Estimated by a model fitted to DFT

1. monoclinic hafnia (P21/c, no. 14), substitutional Ti on the Hf site adjacent to substitutional Be on the Hf site: surrogate HSE (remark: shallow levels aren't counted) charge-state transition level (3−/2−) under the CBM 1.43 eV
2. w-aluminum nitride, substitutional P on the N site adjacent to substitutional Mo on the Al site: surrogate HSE (remark: shallow levels aren't counted) charge-state transition level (1−/0) under the CBM 1.06 eV
3. zinc-blende GaAs (F-43m), W on Ga's site next to interstitial F: ML-estimated HSE (remark: shallow levels aren't counted) charge-state transition level (1−/0) under the CBM 0.07 eV